Estimates, from a fitted model

Each compound, then its ML-estimated thermal conductivity [W m⁻¹ K⁻¹]
AgIrPtSe4: 1.4
NiSbPt: 21
Nd2Ge2O7: 2.2
SnCu8S6: 1.0
Mg2Ge0.65Si0.35: 3.9
Yb2Ga6Ca3Si2S19: 1.0
Pt2LiReO6: 5.3
AgO2: 14